compound	space group	case	theory	remark	result
Al0.58Ge0.35Mg0.07O1.64 glass	-	-	ML-r2SCAN meta-GGA	a learned potential made the glass	predicted energy gap including band tails 3.72 eV
Ca2MgPd3Sn4	Imm2	-	ML-r2SCAN meta-GGA	-	unscreened plasma frequency 4.70 eV
VNiAu	I4mm	-	ML-r2SCAN meta-GGA	-	intrinsic resistivity at 300 K 32.5 uOhm cm
TcNiAg6SnAu22	F-43m	-	ML-r2SCAN meta-GGA	-	predicted bandgap energy 0.00 eV
Ga(010) bonded to rock salt-type MgO(110)	-	-	ML-r2SCAN+rVV10	this method failed a lab check	ideal work of separation (W_sep) 1.54 J/m²
BaCo2Ga5 (103)	Immm	-	ML-r2SCAN meta-GGA	-	surface energy 0.93 J/m²
Ca3Mg3In2As6 (011)	P21/c	-	ML-RPBE	-	DFT-RPBE adsorption energy E_ads of C 4.17 eV
CoV on amorphous HfO2	-	-	ML-r2SCAN meta-GGA	a learned potential made the glass	work per unit area to separate the interface without relaxation 2.87 J/m²
CsYCd2Se4	P-3m1	temperature: 300	ML-r2SCAN meta-GGA	-	isotope-pure κph at room temperature, averaged over directions (BTE, r2SCAN) 1.96 W/m-K
Na2Sr3Cr4F20	P21/c	-	ML-r2SCAN+U	-	formation energy per atom -3.45 eV atom⁻¹
KSbO3/Ba0.5Pb0.5TiO3 on Ba0.5Sr0.5TiO3(001)	-	-	an ML model of a dielectric-dependent hybrid with spin–orbit coupling	this method failed a lab check	valence band offset (KSbO3 relative to Ba0.5Pb0.5TiO3) -1.33 eV
Mg6Pt3Se4O8	P2/c	-	ML-r2SCAN+U and HSE06	-	electronic part of the relative permittivity (εel) 5.99
Zr2Cu2In	Cmmm	-	ML-r2SCAN meta-GGA	-	modulus of rigidity (G) 49 GPa
Se0.45Ge0.43Si0.12 glass	-	-	ML-r2SCAN+D3	a learned potential made the glass	predicted electronic gap not counting tail states 1.42 eV
Ag2HgSiS2Se2 (110)	C2	-	ML-r2SCAN meta-GGA	-	surface energy 0.25 J/m²
Y12Pd6Bi	Im-3	(111) surface	ML-r2SCAN meta-GGA	-	surface energy 1.07 J/m²
VRh/CdZnTe2(110) contact	-	-	ML-r2SCAN with HSE06 band edges	this method failed a lab check	Schottky barrier height for electrons 0.49 eV
Al3B2 (201)	P4/mbm	-	an ML model of the study of adsorption in HSE06+D4 (starting from r2SCAN's structures)	-	ΔE_ads(CO) at the HSE06-D4 level -1.47 eV
amorphous Al46Si28Ba21Y5 oxide	-	-	ML-r2SCAN with HSE06's shift	a learned potential made the glass; this method failed a lab check	predicted Tauc gap 6.03 eV
nickel	-	dilute In solute	ML-r2SCAN meta-GGA	-	enthalpy of solution from the pure element 0.38 eV
R-3m RbSmSe2(0001) on P4mm BaTiO3(110)	-	-	ML-r2SCAN+rVV10	this method failed a lab check	separation work 0.33 J/m²
KSr3Br7	Cmcm	-	ML-r2SCAN+rVV10	-	predicted bandgap energy 4.78 eV
Se0.45Ga0.27Ge0.18Te0.1 glass	-	-	ML-r2SCAN with HSE06's shift	a learned potential made the glass; this method failed a lab check	predicted Tauc gap 1.22 eV
Hf24Sn7O60(CO4)	P-42m	-	ML-r2SCAN meta-GGA	-	predicted bandgap energy 4.31 eV
GaAs/In0.8125Al0.1875As0.6875Sb0.3125 on In0.375Al0.625As(001)	-	-	ML-HSE06 with spin–orbit coupling	this method failed a lab check	conduction band offset (In0.8125Al0.1875As0.6875Sb0.3125 relative to GaAs) -0.07 eV
Zr6SiGe2Bi9	I4mm	-	ML-r2SCAN meta-GGA	-	modulus of rigidity (G) 47.6 GPa
Rb2Tl2ReMoCl12	C2/c	-	ML-r2SCAN+rVV10	-	hole effective mass mp* 5.7 mₑ
LaSnSb2	C2221	-	ML-HSE06 hybrid DFT	-	predicted bandgap energy 0.00 eV
LaRhPdSn	P-3m1	-	ML-r2SCAN meta-GGA	-	unscreened plasma frequency 4.52 eV
gallium germanium telluride	R-3m	N_Te	ML-r2SCAN+rVV10 with HSE06 band edges	further charges may be stable	transition level ε(0/-) measured from the VBM 0.04 eV
SrLaZnFeO6	Cm	-	ML-HSE06 hybrid DFT	-	predicted bandgap energy 1.66 eV
amorphous SiO2/HfO2 gate stack with 75% Al–25% Ba oxide dipole layer	-	-	ML-r2SCAN meta-GGA	a learned potential made the glass; this method failed a lab check; the HfO2 is largely crystalline	shift in threshold voltage -0.402 V